Estimated by a model fitted to DFT

ML-estimated HSE06 predicts that substitutional Y on the Hf site in the first coordination shell of Fe substituting for Hf in monoclinic HfO2 in P21/c (remark: shallow levels aren't counted) has a +1/0 level relative to the VBM of 0.49 eV.